Rough figures, taken from calculations and perturbed at random

Calculations on a complex of substitutional Hf on the Al sublattice and a vacancy on the O site in θ-Al2O3 with approximate HSE06 (remark: at or just beyond a band edge in HSE06) yield a E(-1/-3) − E_VBM of 6.68 eV.